Machine-learning estimates, not calculations

Task: estimate the ML-r2SCAN+rVV10 result for a film of hexagonal Hf(10-11) on hexagonal Ho(10-11).
Answer: work of separation 2.78 J/m²

Q: What does ML-r2SCAN+rVV10 give for a film of rock-salt HoS(100) on hexagonal Ti$_2$AlC(0001)?
A: The work of separation is 2.31 J/m².

Task: estimate the ML-r2SCAN+rVV10 result for a film of cubic SrHg(100) on orthorhombic Sr$_2$Nb$_2$O$_7$(010) (remark: this method failed a lab check: work of separation).
Answer: work of separation 1.55 J/m²

Task: estimate the ML-r2SCAN+rVV10 result for a film of orthorhombic TiSi(210) on fcc Ag(111).
Answer: work of separation 2.01 J/m²